Surrogate-model predictions

* orthorhombic YF3, interstitial Br with charge -1: estimated HSE06 kinetic barrier to long-range diffusion 0.81 eV
* ordered crystalline indium gallium zinc oxide in P2/m, No. 10, vanadium diffusing interstitially, q = +5: ML-r²SCAN migration barrier 1.68 eV
* GaSb, I on interstitial sites in charge state +1, zinc-blende: ML-HSE06 migration barrier 1.19 eV
* AlN in P63mc, interstitial C diffusion, wurtzite, charge +4: ML-estimated HSE06 hopping barrier for long-range diffusion 2.1 eV
* CdTe, Nb interstitial in the +2 charge state, zinc-blende: estimated r2SCAN long-range migration barrier 1.25 eV
* Y2O3 in Ia-3, interstitial Na [+1], bixbyite: ML-predicted HSE06 diffusion barrier 1.4 eV
* ZnSe in F-43m, Fe migration by the interstitial mechanism, zinc-blende, charge +1: ML-predicted HSE06 migration barrier 0.37 eV
* tetragonal ZrO2, Bi in interstitial configuration carrying total charge +5: ML-estimated r2SCAN activation energy for migration 2.86 eV